Properties predicted by machine learning (not simulated directly)

C₃H₈ClNO₂ (space group Cmc2₁) was studied in ML-r2SCAN+SOC, where its energy separation of the spin-split conduction bands equals 0.0 meV.

Ba2Ir2MgSn3 (space group Cm) was studied in ML-r2SCAN, where its C13 equals 38 GPa.